polar orthorhombic ZrO2, La_{Zr} center
functional: an ML model of the study of a defect (r2SCAN, against HSE06's band edges)
remark: further charges may be stable
defect's formation energy in mid-gap, under the growth that favours it: 0.81 eV

CdAlAsTe (R3m), As vacancy, in the growth that favours it most
functional: ML-r2SCAN+rVV10 with HSE06 band edges
remark: further charges may be stable
formation energy with Fermi level in mid gap: 2.58 eV

BaP2TeS8 (#148), V_{S} center, in the growth limit that most favours this defect
functional: ML-r2SCAN+rVV10 with HSE06 band edges
remark: further charges may be stable
formation energy with Fermi level in mid gap: 0.85 eV

ordoñezite (ZnSb2O6), Pr_{Zn} center, in the growth limit that most favours this defect
functional: ML-r2SCAN with HSE06 band edges
remark: further charges may be stable
formation energy with Fermi level in mid gap: 1.17 eV